Machine-learning estimates, not calculations

P-3m1 La2O2Se(0001) on P21/m TiS3(001) by estimated r2SCAN+rVV10 => work per unit area to separate the interface into two free surfaces 0.5 J/m^2
Ca(001)/ZnO(10−10) (wurtzite structure) by estimated r2SCAN+rVV10 (remark: this method failed a lab check: a work of adhesion's change between two substrates) => reversible work per unit area to separate the interface into two free surfaces 1.9 J/m^2
CuAu(101)/TiO2(110) (rutile structure) by estimated r2SCAN+rVV10 (remark: this method failed a lab check: a work of adhesion's change between two substrates) => reversible work per unit area to separate the interface into two free surfaces 0.98 J/m^2
Be(0001)/Sc2Si2O7(110) (thortveitite structure) by estimated r2SCAN+rVV10 (remark: this method failed a lab check: a work of adhesion's change between two substrates) => reversible work per unit area to separate the interface into two free surfaces 0.78 J/m^2
cubic Ba3SnO(110)/orthorhombic perovskite NaMgF3(001) junction by estimated r2SCAN+rVV10 (remark: this method failed a lab check: work of separation) => work per unit area to separate the interface into two free surfaces 0.46 J/m^2
D03 Fe3Al(110)/α-Al(100) junction by estimated r2SCAN+rVV10 => work per unit area to separate the interface into two free surfaces 3.24 J/m^2
Pm-3m ThRh3(110) on R-3c Al2O3(0001) by estimated r2SCAN+rVV10 (remark: this method failed a lab check: work of separation) => work per unit area to separate the interface into two free surfaces 2.24 J/m^2
cubic ThN(100)/hexagonal Ru(0001) junction by estimated r2SCAN+rVV10 => work per unit area to separate the interface into two free surfaces 2.96 J/m^2